Estimates, from a fitted model

Columns: ML-estimated bandgap [electron-volts]; ML-estimated heat of formation [eV/atom]; ML-estimated bulk modulus [GPa]
Cr₁.₈Nd₀.₂O₃: 2.9 -2.50 217
V₀.₈₅Nb₀.₁₅Zn₂N₃: 2.2 -0.56 146
YCl₆: 3.8 -1.54 9.8
Cu₀.₆₆₅Ga₀.₆₃₅Ge₀.₃₄₉₂Si₀.₀₁₀₈S₂: 2.3 -0.67 64
Cr0.1W0.9S2: 1.9 -0.86 55
Li₂CdS₂O₆: 5.2 -1.76 39.2
Ga2Ti2O7: 3.7 -2.76 142
Na₀.₉₄K₀.₀₆I: 5.7 -1.50 16.1